Calculated results with some random noise added

N₂OSi₂ [No. 36], pair made of B incorporated on the Si sublattice and C incorporated on the N sublattice by approximate HSE06 (remark: B_Si–C_N can rearrange into a lower defect) -> pairing energy (B(Si)⁰ + C(N)⁰ -> (B(Si)–C(N))⁰, > 0 is attractive) 0.65 eV
wurtzite GaN [P63mc], Mn on Ga's site next to interstitial Be by approximate HSE06 -> double donor level (+/2+) above E_v 0.85 eV
O₃Y₂ [No. 206], Ru hopping between interstitial positions, bixbyite, charge state +2 by approximate r2SCAN (remark: At the highest saddle the closed shell isn't the lowest electronic state; If the spin changes on the way, to 2 unpaired electrons, the barrier in r2SCAN could be as low as 3.00 eV; If the spin changes on the way, to 2 unpaired electrons, the barrier in HSE06 could be as low as 3.08 eV; If the spin changes on the way, to 4 unpaired electrons, the barrier in r2SCAN in the smaller cell could be as low as 3.35 eV) -> migration energy (E_m) for three-dimensional transport 3.63 eV
Ta [No. 229], vacancy-mediated Au diffusion on the Ta sublattice, bcc by approximate r2SCAN -> migration energy (E_m) for three-dimensional transport 1.46 eV